Within ML-r2SCAN with spin–orbit coupling, monoclinic Sr₃OSeS (space group P2₁/m, No. 11) is found to have a magnitude of the valence-band spin splitting of 0.00 meV.
Within ML-r2SCAN with spin–orbit coupling, CsLiInF5 (space group C2/c) is found to have a magnitude of the valence-band spin splitting of 0.00 meV.
rhombohedral BaRbBr₃ (space group R3̄, No. 148) was studied in ML-r2SCAN with spin–orbit coupling, where its magnitude of the valence-band spin splitting equals 0.00 meV.
monoclinic Sr₂GeAs₂ (space group P2₁/c, No. 14) was studied in ML-r2SCAN with spin–orbit coupling, where its magnitude of the valence-band spin splitting equals 0.00 meV.
Na7LaSi8 (space group Pa-3) was studied in ML-r2SCAN with spin–orbit coupling, where its magnitude of the valence-band spin splitting equals 0.00 meV.
trigonal Cu₃O₆S (space group P3₁, No. 144) was studied in ML-r2SCAN with spin–orbit coupling, where its magnitude of the valence-band spin splitting equals 0.80 meV.
schuetteite (basic mercuric sulfate) (space group P3₁21, No. 152) was studied in ML-r2SCAN with spin–orbit coupling, where its magnitude of the valence-band spin splitting equals 11.54 meV.
Within ML-r2SCAN with spin–orbit coupling, triclinic Y₂WO₆ (space group P1̄, No. 2) is found to have a magnitude of the valence-band spin splitting of 0.00 meV.
orthorhombic Ge₄H₂S₃ (space group P2₁2₁2₁, No. 19) was studied in ML-r2SCAN with spin–orbit coupling, where its magnitude of the valence-band spin splitting equals 4.87 meV.
triclinic Ga₂ZnTe₃Se (space group P1, No. 1) was studied in ML-r2SCAN with spin–orbit coupling, where its magnitude of the valence-band spin splitting equals 2.27 meV.
PdGeS4 (space group P2/m) was studied in ML-r2SCAN with spin–orbit coupling, where its magnitude of the valence-band spin splitting equals 0.00 meV.
Within ML-r2SCAN with spin–orbit coupling, monoclinic Zr₃H₆N₁₀O₂ (space group Pc, No. 7) is found to have a magnitude of the valence-band spin splitting of 0.27 meV.
rhombohedral ThLi₂I₆ (space group R3̄, No. 148) was studied in ML-r2SCAN with spin–orbit coupling, where its magnitude of the valence-band spin splitting equals 0.00 meV.
orthorhombic PdO₄Se (space group Ima2, No. 46) was studied in ML-r2SCAN with spin–orbit coupling, where its magnitude of the valence-band spin splitting equals 17.72 meV.
hexagonal SnRaO₃ (space group P6₃mc, No. 186) was studied in ML-r2SCAN with spin–orbit coupling, where its magnitude of the valence-band spin splitting equals 0.01 meV.
monoclinic In₁₀H₁₀Ba₂IPF₆ (space group C2/m, No. 12) was studied in ML-r2SCAN with spin–orbit coupling, where its magnitude of the valence-band spin splitting equals 0.00 meV.
rhombohedral SrBaTe₂ (space group R3̄m, No. 166) was studied in ML-r2SCAN with spin–orbit coupling, where its magnitude of the valence-band spin splitting equals 0.00 meV.
K2ZrTeS2 (space group Cmcm) was studied in ML-r2SCAN with spin–orbit coupling, where its magnitude of the valence-band spin splitting equals 0.00 meV.
Within ML-r2SCAN with spin–orbit coupling, C3H12Mo2N2Se7 (space group P21) is found to have a magnitude of the valence-band spin splitting of 23.62 meV.
Within ML-r2SCAN with spin–orbit coupling, triclinic Zn₂Ga₂Te₃Pb₃Se₃ (space group P1, No. 1) is found to have a magnitude of the valence-band spin splitting of 56.31 meV.
Within ML-r2SCAN with spin–orbit coupling, triclinic Zn₂Al₄Te₆SeS (space group P1, No. 1) is found to have a magnitude of the valence-band spin splitting of 4.12 meV.
monoclinic RhScLa₂O₆ (space group P2₁/c, No. 14) was studied in ML-r2SCAN with spin–orbit coupling, where its magnitude of the valence-band spin splitting equals 0.00 meV.
Within ML-r2SCAN with spin–orbit coupling, cubic Ca₄PNO (space group F4̄3m, No. 216) is found to have a magnitude of the valence-band spin splitting of 0.00 meV.
Within ML-r2SCAN with spin–orbit coupling, orthorhombic PaAgLi₂Se₄ (space group Fmmm, No. 69) is found to have a magnitude of the valence-band spin splitting of 0.00 meV.
Within ML-r2SCAN with spin–orbit coupling, FrRb2MgCl5 (space group Immm) is found to have a magnitude of the valence-band spin splitting of 0.00 meV.
orthorhombic AgCsS₄ (space group P2₁2₁2₁, No. 19) was studied in ML-r2SCAN with spin–orbit coupling, where its magnitude of the valence-band spin splitting equals 10.70 meV.
cubic InAgRb₂F₆ (space group Fm3̄m, No. 225) was studied in ML-r2SCAN with spin–orbit coupling, where its magnitude of the valence-band spin splitting equals 0.00 meV.
Within ML-r2SCAN with spin–orbit coupling, tetragonal CoSmSrO₄ (space group I4mm, No. 107) is found to have a magnitude of the valence-band spin splitting of 13.08 meV.
BaPdO3 (space group P63mc) was studied in ML-r2SCAN with spin–orbit coupling, where its magnitude of the valence-band spin splitting equals 0.00 meV.
Within ML-r2SCAN with spin–orbit coupling, cubic Nd₂GeSe₄ (space group Fd3̄m, No. 227) is found to have a magnitude of the valence-band spin splitting of 0.00 meV.
Within ML-r2SCAN with spin–orbit coupling, monoclinic Sc₃YS₆ (space group P2₁/m, No. 11) is found to have a magnitude of the valence-band spin splitting of 0.00 meV.
triclinic C₂₀H₁₈B₂N₂O₁₂ (space group P1̄, No. 2) was studied in ML-r2SCAN with spin–orbit coupling, where its magnitude of the valence-band spin splitting equals 0.00 meV.